Surrogate-model predictions

AuZn (110) (Pm-3m)/Re (10-10) (P63/mmc) | ML-r2SCAN+rVV10 | work of separation per unit area: 3.37 J m⁻²
Ti2GaC (0001) (P63/mmc)/Zr2Si (101) (I4/mcm) | ML-r2SCAN+rVV10 | work of separation per unit area: 3.53 J m⁻²
R-3m Ti8C5(01-15) on Im-3m Na(111) | ML-r2SCAN+rVV10 | work of separation per unit area: 1.14 J m⁻²
P42/mnm IrO2(110) on Fm-3m LaSb(100) | ML-r2SCAN+rVV10 | work of separation per unit area: 2.73 J m⁻²
GaSb (111)B (F-43m)/GeTe (111) (Fm-3m) | ML-r2SCAN+rVV10 | work of separation per unit area: 0.82 J m⁻²
LaRh (001) (Cmcm)/La (0001) (P63/mmc) | ML-r2SCAN+rVV10 | work of separation per unit area: 2.12 J m⁻²
P6/mmm NbB2(0001) on C2/c Y2MoO6(110) | ML-r2SCAN+rVV10 (remark: this method failed a lab check: work of separation) | work of separation per unit area: 2.11 J m⁻²
Pn-3m SiC2N4(110) on F-43m YPtSb(110) | ML-r2SCAN+rVV10 | work of separation per unit area: 0.71 J m⁻²
P-6m2 WC(11-20) on P-31m CdAs2O6(10-12) | ML-r2SCAN+rVV10 (remark: this method failed a lab check: work of separation) | work of separation per unit area: 2.27 J m⁻²
MgPd (110) (Pm-3m)/CeO2 (110) (Fm-3m) | ML-r2SCAN+rVV10 (remark: this method failed a lab check: work of separation) | work of separation per unit area: 1.42 J m⁻²
MgAl2C2 (10-11) (P-3m1)/CuGaSe2 (110) (I-42d) | ML-r2SCAN+rVV10 | work of separation per unit area: 0.78 J m⁻²
Pb (111) (Fm-3m)/TaS2 (0001) (P63/mmc) | ML-r2SCAN+rVV10 | work of separation per unit area: 0.92 J m⁻²
TiSe2 (0001) (P-3m1)/MoTe2 (001) (P21/m) | ML-r2SCAN+rVV10 | work of separation per unit area: 0.37 J m⁻²
ZrSiSe (001) (P4/nmm)/Hf3AlN (001) (Cmcm) | ML-r2SCAN+rVV10 | work of separation per unit area: 1.68 J m⁻²
MgWO4 (110) (P2/c)/BaBiO3 (10-1) (C2/m) | ML-r2SCAN+rVV10 | work of separation per unit area: 1.14 J m⁻²
RhTe (10-10) (P63/mmc)/AlAs (110) (F-43m) | ML-r2SCAN+rVV10 (remark: this method failed a lab check: work of separation) | work of separation per unit area: 1.06 J m⁻²
CoSi (100) (P213)/TiAl (110) (P4/mmm) | ML-r2SCAN+rVV10 | work of separation per unit area: 3.47 J m⁻²
P63/mmc Zr2InN(0001) on Pnma SrIn2O4(100) | ML-r2SCAN+rVV10 (remark: this method failed a lab check: work of separation) | work of separation per unit area: 4.32 J m⁻²
TiB2 (0001) (P6/mmm)/AgI (111)A (F-43m) | ML-r2SCAN+rVV10 (remark: this method failed a lab check: work of separation) | work of separation per unit area: 2.02 J m⁻²
WSi2 (001) (I4/mmm)/SrS2 (001) (I4/mcm) | ML-r2SCAN+rVV10 (remark: this method failed a lab check: work of separation) | work of separation per unit area: 2.39 J m⁻²
ThNiSn (110) (F-43m)/SnSe2 (0001) (P-3m1) | ML-r2SCAN+rVV10 | work of separation per unit area: 2.14 J m⁻²
Fd-3m LaPt2(111) on P4/nmm BiOI(001) | ML-r2SCAN+rVV10 (remark: this method failed a lab check: work of separation) | work of separation per unit area: 0.96 J m⁻²
KErS2 (10-11) (R-3m)/PbBr2 (101) (Pnma) | ML-r2SCAN+rVV10 | work of separation per unit area: 0.52 J m⁻²
P6/mmm YGa2(0001) on Fm-3m SrS(100) | ML-r2SCAN+rVV10 (remark: this method failed a lab check: work of separation) | work of separation per unit area: 0.75 J m⁻²